Machine-learning estimates, not calculations

m-hafnium(IV) oxide, (Be_Hf + K_Hf) complex by ML-predicted DFT-HSE06 (remark: shallow levels aren't counted) -> E(−1/−3) - E_VBM 1.78 eV